Machine-learning estimates, not calculations

film of TiSe2(0001) (P-3m1) on InSe(0001) (P63/mmc) by ML-r2SCAN+rVV10 (remark: this method failed a lab check: work of separation) => work of separation 0.27 J/m²